Surrogate-model predictions

## baddeleyite-type HfO2, fluorine-for-oxygen substitution paired with nickel at an interstitial site (F_O–Ni_i)
ML-HSE06 hybrid DFT results
remark: shallow levels aren't counted
E(0/−1) - E_VBM: 5.06 eV

## wurtzite AlN, antimony hopping between interstitial positions, 5+ charge state
ML-estimated r2SCAN meta-GGA results
migration barrier: 3.28 eV

## 4H-SiC (P63mc, hexagonal), chlorine-for-carbon substitution paired with a scandium-for-silicon substitution (Cl_C–Sc_Si)
ML-predicted HSE06 hybrid DFT results
remark: shallow levels aren't counted
E(+2/+1) - E_VBM: 2.3 eV